These calculated values have been blurred a little, so none is exact

| Compound | Case | Functional | -1/-2 level, VBM-referenced [eV] |
|---|---|---|---|
| m-HfO2 | La_Hf substitution next to the oxygen vacancy | approximate HSE06 | 5.33 |